ML-r2SCAN+rVV10 predicts that TaN(100) (Fm-3m) with a PtGe2(101) (Pnnm) overlayer, lattice match 2 (remark: this method failed a lab check) has a work per unit area to separate the interface into two free surfaces of 2.03 J m-2.
ML-r2SCAN+rVV10 gives LaNbSe4 [P2/c] a hole effective mass of 0.58 m_0.
ML-r2SCAN+U gives Sc3Fe2O9 [P21] (remark: without LO-TO splitting) a highest-frequency Γ mode without LO–TO splitting of 738 cm-1.
ML-r2SCAN+rVV10 predicts that P63mc InN(11-20) on Pm-3m LaCd(100) (remark: this method failed a lab check) has a work per unit area to separate the interface into two free surfaces of 2.82 J m-2.
ML-DFT (r2SCAN) predicts that the NiHg3O4 (102) surface [P21212, no. 18] has a surface energy of 0.44 J m-2.
ML-DFT (r2SCAN) predicts that TlCdVO4 [Cmcm] has a shear modulus of 23.5 GPa.
ML-r2SCAN+U+rVV10 predicts that Cs4UGe8O20 [P21/c, no. 14] has an estimated energy gap of 1.49 eV.
ML-DFT (r2SCAN) predicts that a neutral N monovacancy (v_N) in V7MoN12 [Pm, no. 6] (nitrogen-rich environment) has a ΔE_f of 0.00 eV.
ML-r2SCAN with HSE06 band edges predicts that the Si(111)/LaB6 interface (remark: this method failed a lab check) has a φ_Bn of 0.49 eV.
ML-r2SCAN+rVV10 gives MoOS [R3m, no. 160] (temperature: 300) a κ_L (avg., isotopically pure, 300 K, r2SCAN-BTE) of 98 W m-1 K-1.
ML-DFT (r2SCAN) predicts that Mg/Co site exchange in MgCo2O3 [Pmmn, no. 59] (charge: 0) has a formation energy of a close antisite pair of 0.22 eV.
ML-hybrid DFT (HSE06) predicts that Ca4Sn2TaSbO13 [P21, no. 4] has an estimated energy gap of 4.81 eV.
ML-r2SCAN+rVV10 gives YSb(100) (Fm-3m) with a ThN(100) (Fm-3m) overlayer (remark: this method failed a lab check) a work per unit area to separate the interface into two free surfaces of 1.33 J m-2.
ML-r2SCAN+rVV10 with HSE06 band edges gives Ga2AsP(001) (P-4m2) [zincblende (100)] grown on AgCl(100) (Fm-3m) a valence band offset ΔE_v (positive if lower in the substrate) of 1.30 eV.
ML-DFT (r2SCAN) predicts that Cs5KTi2O7 [R-3c, no. 167] has a formation energy per atom of -2.37 eV/atom.
ML-hybrid DFT (HSE06) gives Be5SiC2N2 [C2/m, no. 12] an estimated energy gap of 2.14 eV.
ML-r2SCAN, quasi-harmonic to first order gives PtTiS4 [I41md, no. 109] a mean linear thermal expansion coefficient at room temperature from r2SCAN of 8.4 ×10⁻⁶ K⁻¹.
ML-DFT (r2SCAN) predicts that the Cs2Al(NH2)F4 (001) surface [P21, no. 4] has a surface energy of 0.17 J m-2.
ML-DFT (r2SCAN) gives V3ON [R-3] an estimated energy gap of 0.00 eV.
ML-r2SCAN, quasi-harmonic to first order gives La3Y9As3NO24 [P-4] a mean linear thermal expansion coefficient at room temperature from r2SCAN of 8.5 ×10⁻⁶ K⁻¹.
an ML model of a dielectric-dependent hybrid + spin-orbit coupling gives the CaTiO3/NaSbO3 interface, strained to Ba0.5Pb0.5TiO3 (001) (remark: this method failed a lab check) a conduction band offset ΔE_c (positive if lower in the first layer) of -1.57 eV.
ML-DFT (r2SCAN) predicts that Ca2CuRhN2 [Pmmm] has a plasma frequency ω_p of 4.48 eV.
ML-r2SCAN+U gives Sr2La3MnRhO10 [P-1, no. 2] a hole effective mass of 2.97 m_0.
ML-DFT (r2SCAN) predicts that Be6AlGaH18 [P21/c] has an estimated energy gap of 5.12 eV.